At the ML-r2SCAN+rVV10 level, ruthenium (0001) deposited on Al2SiO5 (001) (remark: this method failed a lab check) shows an interfacial work of separation of 1.12 J m-2. At the ML-r2SCAN+rVV10 level, calcium (111) deposited on lithium aluminate (100) (remark: this method failed a lab check) shows an interfacial work of separation of 0.56 J m-2. According to ML-r2SCAN+rVV10, In(101) on Ti-ended TiB2(0001) (aluminium diboride structure) (remark: this method failed a lab check) has an interfacial work of separation of 3.25 J m-2. According to ML-r2SCAN+rVV10, AgMg (110) deposited on diplatinum silicide (100) (remark: this method failed a lab check) has an interfacial work of separation of 2.71 J m-2. According to ML-r2SCAN+rVV10, CuPd (110) deposited on barium sulfate (001) (remark: this method failed a lab check) has an interfacial work of separation of 0.57 J m-2. According to ML-r2SCAN+rVV10, platinum (001) deposited on Al-terminated aluminum diboride (0001) (remark: this method failed a lab check) has an interfacial work of separation of 4.96 J m-2. At the ML-r2SCAN+rVV10 level, osmium (0001) deposited on tetragonal zirconia-type zirconia (001) (remark: this method failed a lab check) shows an interfacial work of separation of 1.55 J m-2. At the ML-r2SCAN+rVV10 level, cobalt (0001) deposited on Si-terminated cobalt monosilicide (111) (remark: this method failed a lab check) shows an interfacial work of separation of 3.82 J m-2.